formula	space group	system	theory	remark	result
TiNiGa deposited on ZnO(0001)	-	-	ML-r²SCAN with HSE06 band edges	this method failed a lab check	n-type Schottky barrier -0.88 eV
zirconium (Zr)	P63/mmc, hexagonal	dilute Ba dopant	ML-r2SCAN	-	E_sol relative to the pure solute element 2.42 eV
sodium germanate (Na2GeO3)	Cmc21, orthorhombic	vacancy on the Na sublattice (VNa)	ML-HSE06	further charges may be stable	(+1/0) defect level above the top of the valence band 0.43 eV
cubic RuGe(100) covered by tetragonal CuMnAs(100)	-	-	ML-r²SCAN+rVV10 with HSE06 band edges	this method failed a lab check	n-type Schottky barrier 0.33 eV